# A fitted model's guesses for possibly hypothetical materials (not simulated directly)

ML-r2SCAN meta-GGA run on Y3Co2Ir3Rh3Au3 [P4/mmm] finished: smallest principal Drude plasma energy ħω_p = 2.8 eV
ML-r2SCAN meta-GGA run on TiMoSe3 [P21/m] finished: smallest principal Drude plasma energy ħω_p = 1.2 eV
ML-r2SCAN meta-GGA run on CuAlSbS4 [Cc] finished: smallest principal Drude plasma energy ħω_p = 1.2 eV
ML-r2SCAN meta-GGA run on Er5Ni2In [I4/mcm] finished: smallest principal Drude plasma energy ħω_p = 2.1 eV
ML-r2SCAN meta-GGA run on ZrTiNb4Ag2N2 [C2/m] finished: smallest principal Drude plasma energy ħω_p = 2.4 eV
ML-r2SCAN meta-GGA run on Ag5Zr [P4/mmm] finished: smallest principal Drude plasma energy ħω_p = 5.0 eV
ML-r2SCAN meta-GGA run on LiY5ZrSn2Au2 [I4/mmm] finished: smallest principal Drude plasma energy ħω_p = 1.8 eV
ML-r2SCAN+rVV10 run on ordered Sn0.8Si0.2Te [C2/m] finished: smallest principal Drude plasma energy ħω_p = 1.1 eV